SrRhBiSb (space group P4/nmm, tetragonal) was studied in ML-r2SCAN+rVV10, where its visible light transmittance of a 10 nm film equals 47.4 %.